tetragonal Ti₂NbPt (P4₂/mmc, #131)
functional: ML-DFT-r2SCAN
highest plasma frequency: 3.6 eV

orthorhombic TiRhPtCu (Pmmm, #47)
functional: ML-DFT-r2SCAN
highest plasma frequency: 3.3 eV

tetragonal Zn₆Ag₇Hg₃RuRh (P4/mmm, #123)
functional: ML-DFT-r2SCAN
highest plasma frequency: 6.1 eV

La4Co3Al16 (P4/mmm)
functional: ML-DFT-r2SCAN
highest plasma frequency: 2.9 eV

monoclinic Mg₃Sc₃Ti₂PtRh₈ (Cm, #8)
functional: ML-DFT-r2SCAN
highest plasma frequency: 3.5 eV

MgNi5Sb (P4/mmm)
functional: ML-DFT-r2SCAN
highest plasma frequency: 3.5 eV

hexagonal Hf₂ScZn₃ (P6₃/mmc, #194)
functional: ML-DFT-r2SCAN
highest plasma frequency: 3.5 eV

NdCu5Te2As2P2 (R-3m)
functional: ML-DFT-r2SCAN
highest plasma frequency: 4.1 eV

trigonal AgPd₂Te₃ (P3̄m1, #164)
functional: ML-DFT-r2SCAN
highest plasma frequency: 1.6 eV

Mg4Nb15In15Ir6 (P-62m)
functional: ML-DFT-r2SCAN
highest plasma frequency: 2.8 eV

tetragonal La₄₈Mn₃In₈Ir₂₁ (P4/mmm, #123)
functional: ML-DFT-r2SCAN
highest plasma frequency: 1.6 eV

triclinic Ni₄O₇Cl (P1, #1)
functional: ML-r²SCAN+U
highest plasma frequency: 0.6 eV

tetragonal ScTi₂Ru (P4mm, #99)
functional: ML-DFT-r2SCAN
highest plasma frequency: 3.3 eV

tetragonal Zn₄RhPt₅ (P4/mmm, #123)
functional: ML-DFT-r2SCAN
highest plasma frequency: 6.4 eV

tetragonal K₄Na₈Ca₃Ti₁₀Fe₅O₄₅ (P4/mmm, #123)
functional: ML-r²SCAN+U
highest plasma frequency: 1.6 eV

orthorhombic Ti₁₂Zn₈CoRu₃ (Cmcm, #63)
functional: ML-DFT-r2SCAN
highest plasma frequency: 1.9 eV